Surrogate-model predictions for real and hypothetical materials (not first-principles results):

ML-DFT (r2SCAN) run on rhombohedral Sr7Zr(BO3)6(10-11) surface (R-3, No. 148), from the bulk band edges finished: EA = 1.11 eV
ML-hybrid DFT (HSE06) run on Ba6Ac3Sc3As3O22 (C2/c), (11-2) surface, from the bulk band edges finished: EA = 1.31 eV
ML-r²SCAN+U run on orthorhombic SrCoTe2O8(010) surface (Cmmm, No. 65), from the bulk band edges finished: EA = 4.77 eV
ML-hybrid DFT (HSE06) run on Ba5Se4Te (Immm), (010) surface, from the bulk band edges finished: EA = 2.24 eV
ML-hybrid DFT (HSE06) run on triclinic BaGe4O8(011) surface (P-1, No. 2), from the bulk band edges finished: EA = 2.74 eV
ML-DFT (r2SCAN) run on orthorhombic Sr2ScTa3O11(001) surface (Immm, No. 71), from the bulk band edges finished: EA = 2.93 eV
ML-hybrid DFT (HSE06) run on hexagonal Y3CuSiS7(10-10) surface (P6_3, No. 173), from the bulk band edges finished: EA = 3.40 eV
ML-hybrid DFT (HSE06) run on rhombohedral NaBa3IrO6(0001) surface (R-3c, No. 167), from the bulk band edges finished: EA = 1.93 eV
ML-r²SCAN+U run on orthorhombic GaCoScO4(001) surface (Imma, No. 74), from the bulk band edges finished: EA = 3.52 eV
ML-hybrid DFT (HSE06) run on monoclinic Ag2MgGeTeSe3(20-1) surface (Cm, No. 8), from the bulk band edges finished: EA = 4.87 eV
ML-DFT (r2SCAN) run on orthorhombic SiBe2S3(010) surface (Imm2, No. 44), from the bulk band edges finished: EA = 3.95 eV
ML-hybrid DFT (HSE06) run on monoclinic Na2CS3 (sodium trithiocarbonate) (C2/c, No. 15), (100)-oriented surface, from the bulk band edges finished: EA = 2.82 eV
ML-r²SCAN+rVV10 run on Sr5GeP2 (P21/c), (10-1) surface, from the bulk band edges finished: EA = 2.04 eV
ML-hybrid DFT (HSE06) run on Ba3B6O11F2 (P21), (100) surface, from the bulk band edges finished: EA = -0.88 eV
ML-hybrid DFT (HSE06) run on rhombohedral Sr7Hf(BO3)6(0001) surface (R-3, No. 148), from the bulk band edges finished: EA = -0.04 eV
ML-hybrid DFT (HSE06) run on monoclinic Ag2Co3F8(201) surface (C2/m, No. 12), from the bulk band edges finished: EA = 3.72 eV